Estimates, from a fitted model

Columns: ML-estimated energy gap [electron volts]; ML-estimated static dielectric constant
BeZnO2: 5.2, 8.1
C3Se2Si2: 2.5, 6.4
LaCr0.8Mg0.2O3: 3.0, 22.4
Ba3Gd2(AsS4)4: 2.6, 11.6
SnC6NCl7: 3.4, 5.4
Gd3.52Sc0.48S6: 2.1, 20.8
DyInO3: 3.7, 12.4
BaAg2GeTe4: 0.9, 14.1
YGe2Bi3Te4O4: 0.62, 83
GdAgO2: 3.6, 10.9
P21/c Ba0.1Sr1.9ScSbO6: 3.7, 18.8
MnZn(InN2)2: 1.0, 15.6
LiAl(SeO4)2: 5.2, 7.5
Rb1.8K0.2NbAgTe4: 1.4, 8.9
K2AgBiCl6: 2.7, 11.6
Bi2As3Te9: 0.35, 138